Q: What does ML-r²SCAN give for the (011) surface of Ca7NbSi2N9 (space group P21/m) (from the bulk band edges)?
A: The ionization potential (IP) is 3.20 eV.

Q: What does ML-r²SCAN give for a (111) slab of orthorhombic Sr2ZrO4 (space group Pbam, #55) (from the bulk band edges)?
A: The ionization potential (IP) is 4.57 eV.

Q: What does ML-HSE06 give for the (110) surface of Rb2LiTaSe4 (space group Fddd) (from the bulk band edges)?
A: The ionization potential (IP) is 5.38 eV.

Task: estimate the ML-HSE06 result for a (001) slab of orthorhombic strontium monosulfide (space group Cmcm, #63) (from the bulk band edges).
Answer: ionization potential (IP) 5.12 eV

Q: What does ML-HSE06 give for a (-112) slab of triclinic BaRh2(V2O7)2 (space group P-1, #2) (from the bulk band edges)?
A: The ionization potential (IP) is 7.34 eV.

Task: estimate the ML-HSE06 result for a (100) slab of monoclinic SrNbF7 (space group P21/m, #11) (from the bulk band edges).
Answer: ionization potential (IP) 11.12 eV

Q: What does ML-HSE06 give for the (111) surface of Ca2CdO3 (space group Fddd) (from the bulk band edges)?
A: The ionization potential (IP) is 4.98 eV.

Q: What does ML-r²SCAN give for the (100) surface of CaPbTe2 (space group I41/amd) (from the bulk band edges)?
A: The ionization potential (IP) is 4.80 eV.

Task: estimate the ML-HSE06 result for a (001) slab of triclinic Ba2Li2Hf4Sn2S13 (space group P-1, #2) (from the bulk band edges).
Answer: ionization potential (IP) 4.91 eV

Task: estimate the ML-r²SCAN+rVV10 result for a (010) slab of orthorhombic Na6InGaF12 (space group P21212, #18) (from the bulk band edges).
Answer: ionization potential (IP) 7.93 eV

Task: estimate the ML-r²SCAN+rVV10 result for a (110) slab of tetragonal MgSnAs2 (space group I-42d, #122) (from the bulk band edges).
Answer: ionization potential (IP) 5.35 eV

Task: estimate the ML-r²SCAN result for the (110) surface of YSbO4 (space group I41/amd) (from the bulk band edges).
Answer: ionization potential (IP) 8.03 eV

Task: estimate the ML-HSE06 result for the (010) surface of AlSi3N5 (space group P212121) (from the bulk band edges).
Answer: ionization potential (IP) 6.89 eV

Task: estimate the ML-HSE06 result for a (110) slab of monoclinic Ba2CoGe2O7 (space group C2/c, #15) (from the bulk band edges).
Answer: ionization potential (IP) 5.83 eV

Q: What does ML-r²SCAN give for a (20-21) slab of hexagonal Mg4ZrS5 (space group P63/mmc, #194) (from the bulk band edges)?
A: The ionization potential (IP) is 3.61 eV.

Task: estimate the ML-HSE06 result for a (10-11) slab of trigonal KY2CuO4 (space group P-3m1, #164) (from the bulk band edges).
Answer: ionization potential (IP) 3.65 eV